Rough figures, taken from calculations and perturbed at random

approximate HSE run on HfO2 (Pca21), vacancy of O next to interstitial H (remark: the atom fills the vacancy) finished: transition level above valence band (+1/-1) = 4.84 eV